Neural-network predictions for possibly hypothetical materials (not simulated directly)

When Ag₂Br₈Cu₃ (#2) is calculated with ML-DFT-r2SCAN, the E(next same-spin CB) − E(lowest CB) is 0.0 eV.

We ran ML-r2SCAN+U on K2NaLiMo6O20 (I4/m) and found that its E(next same-spin CB) − E(lowest CB) is 0.0 eV.

When BrClI₂Ru (#69) is calculated with ML-r2SCAN+rVV10, the E(next same-spin CB) − E(lowest CB) is 0.0 eV.

When AlBa₂RuS₆ (#166) is calculated with ML-DFT-r2SCAN, the E(next same-spin CB) − E(lowest CB) is 0.0 eV.